Values estimated by a neural network for possibly hypothetical materials.

Task: estimate the ML-r2SCAN+rVV10 result for the (100) facet of Zr2AlSi2 (space group Pnma, No. 62).
Answer: surface energy 1.75 J/m²